Estimated by a model fitted to DFT

ML-predicted r2SCAN+rVV10 run on I41/amd WB(001) on Fm-3m NaF(100) (remark: this method failed a lab check: work of separation) finished: W_sep = 0.71 J/m2